Estimated by a model fitted to DFT

Compound & Functional & Remark & Result \\
\hline
CoAsS (010)/NaInS2 (10-14) stack & estimated r2SCAN+rVV10 & - & interface separation energy 0.8 J/m² \\
LaZn5 (10-10)/PbClF (001) stack & estimated r2SCAN+rVV10 & this method failed a lab check: work of separation & interface separation energy 0.7 J/m² \\
P63/mmc Ru2B3(10-10) on Cmme Pb2OClF(001) & estimated r2SCAN+rVV10 & this method failed a lab check: work of separation & interface separation energy 1.2 J/m² \\
Fm-3m NiO(100) on I4/mcm RbN3(112) & estimated r2SCAN+rVV10 & - & interface separation energy 0.7 J/m² \\
SnSe (100) (Pnma)/AgCuS (001) stack & estimated r2SCAN+rVV10 & - & interface separation energy 0.5 J/m² \\
SrTl (110)/LiF (100) stack & estimated r2SCAN+rVV10 & this method failed a lab check: work of separation & interface separation energy 0.5 J/m² \\
Ni3Se2 (10-11)/Fe (100) stack & estimated r2SCAN+rVV10 & - & interface separation energy 2.5 J/m² \\
LaTe (100)/Ti4O5 (001) stack & estimated r2SCAN+rVV10 & - & interface separation energy 1.4 J/m² \\
Zr (10-11)/SrBi2O4 (100) stack & estimated r2SCAN+rVV10 & this method failed a lab check: work of separation & interface separation energy 2.5 J/m² \\
LuPd (100)/Mg2PN3 (100) stack & estimated r2SCAN+rVV10 & this method failed a lab check: work of separation & interface separation energy 1.8 J/m² \\
Rh (111) in contact with tungsten carbide-structured MoC (10−10) & estimated r2SCAN+rVV10 & this method has passed no lab check, and failed one on pairs that react & work of interfacial separation per unit area 5.2 J/m² \\
Cu3Ge (100)/CaMg2N2 (10-11) stack & estimated r2SCAN+rVV10 & this method failed a lab check: work of separation & interface separation energy 1.1 J/m² \\
TiRu (111)/cubic TaN (100) stack & estimated r2SCAN+rVV10 & - & interface separation energy 3.5 J/m² \\
VNi3 (001)/GeS (100) stack & estimated r2SCAN+rVV10 & this method failed a lab check: work of separation & interface separation energy 2.5 J/m² \\
Ir (111) in contact with MoN-ended δ-MoN-structured MoN (11−20) & estimated r2SCAN+rVV10 & this method has passed no lab check, and failed one on pairs that react & work of interfacial separation per unit area 4.2 J/m² \\
bcc W (111)/MgB2 (10-11) stack & estimated r2SCAN+rVV10 & - & interface separation energy 3.5 J/m² \\
NiB (010)/ThGe (100) stack & estimated r2SCAN+rVV10 & - & interface separation energy 2.8 J/m² \\
Pd(001) on Pd2Si(11−21) (Fe2P structure) & estimated r2SCAN+rVV10 & this method has passed no lab check, and failed one on pairs that react & work of interfacial separation per unit area 3.6 J/m² \\
R-3 NiTiO3(0001) on R-3m Ca2AsI(0001) & estimated r2SCAN+rVV10 & - & interface separation energy 0.4 J/m² \\
Pnma Ni3B(010) on P63/mmc Li3P(10-10) & estimated r2SCAN+rVV10 & this method failed a lab check: work of separation & interface separation energy 2.1 J/m² \\
CuAl2 (110)/NbP (001) stack & estimated r2SCAN+rVV10 & - & interface separation energy 3.7 J/m² \\
MoC (11-20)/Ag2BaS2 (0001) stack & estimated r2SCAN+rVV10 & this method failed a lab check: work of separation & interface separation energy 1.6 J/m² \\
ScGe (010)/SrTiO3 (100) stack & estimated r2SCAN+rVV10 & this method failed a lab check: work of separation & interface separation energy 2.5 J/m² \\
C2/m Ta2Te3(20-1) on P6/mmm ThNi2(0001) & estimated r2SCAN+rVV10 & - & interface separation energy 1.5 J/m² \\
F-43m TaRuSb(110) on Fd-3m C(110) & estimated r2SCAN+rVV10 & - & interface separation energy 4.2 J/m² \\
HfH2 (112)/Zr2InN (10-10) stack & estimated r2SCAN+rVV10 & - & interface separation energy 1.4 J/m² \\
Hf (10-10)/CoPt (001) stack & estimated r2SCAN+rVV10 & - & interface separation energy 5.3 J/m² \\
ErSb (100)/CuAl2 (211) stack & estimated r2SCAN+rVV10 & - & interface separation energy 1.4 J/m² \\
NiS (11-20)/IrSi (101) stack & estimated r2SCAN+rVV10 & - & interface separation energy 1.7 J/m² \\
Sn (110)/RhSi (100) stack & estimated r2SCAN+rVV10 & - & interface separation energy 1.8 J/m² \\
Pnma TiB(001) on Fm-3m Co2MnGa(100) & estimated r2SCAN+rVV10 & - & interface separation energy 4.9 J/m² \\
BaO2 (001)/SrNb2O6 (010) stack & estimated r2SCAN+rVV10 & - & interface separation energy 0.7 J/m² \\